Surrogate-model predictions for materials that may not exist (not calculations):

With ML-HSE06+D3, we obtain for antimony trioxide (P2₁/c) a predicted band-gap energy (incl. SOC) of 3.74 eV.
With ML-hybrid DFT (HSE06), we obtain for Ca₂Zn₄SbWN₅ (Pna2₁) a predicted minimum direct band gap with spin-orbit coupling of 1.78 eV.